Approximate values from a learned model for materials that may not exist (not calculations)

Calculations on TaMg2N3 [C2/m] with ML-DFT (PBEsol) yield a predicted direct gap Eg^dir of 1.4 eV.
With ML-HSE06 + SOC, we obtain for the junction between GaN and CdZnO (Cd fraction 0.125), strained to In0.25Al0.125Ga0.625N (10−10) a predicted band gap of GaN of 2.7 eV.
Calculations on Ta2TeSe2 [P21/m] with ML-r2SCAN meta-GGA yield a solar-weighted absorptance of an optically thick sample of 61 %.
With ML-r2SCAN meta-GGA, we obtain for PbPd3NiFe [P4/nmm] an absolute spin polarisation at the Fermi level of 42 %.
With ML-r²SCAN+rVV10, we obtain for GdCs3Br6 [P42/m] a hole effective mass along the c axis of 6 m₀.
With ML-r2SCAN meta-GGA, we obtain for B2TiO5 [Cmc21] (at T = 300 K) a median MFP of heat-carrying phonons of 85 nm.
Calculations on Zn4PtNi15 [R3c] with ML-r2SCAN meta-GGA yield a crystallographic density Dx of 10 g/cm³.
With ML-r2SCAN meta-GGA, we obtain for Y2Zr5Te2 [Cmce] an absorption cross section per unit volume of a small sphere in water from 700 to 1350 nm of 5.1 μm²/μm³.
With ML-r²SCAN+U, we obtain for Al2SrRb3O6 [C2/m] a Fermi velocity vF (rms) of 0.8 ×10⁵ m/s.
With ML-r2SCAN meta-GGA, we obtain for Ra2YNbO6 [Fm-3m] an αe of 2.8.
With ML-r2SCAN meta-GGA, we obtain for Mg3PdGa3 [Cmcm] a DOS(EF) of 0.27 per eV per atom.
Calculations on In2YBe [P4mm] with ML-r2SCAN meta-GGA yield a spectral extent of optical hyperbolicity of 0.00 eV.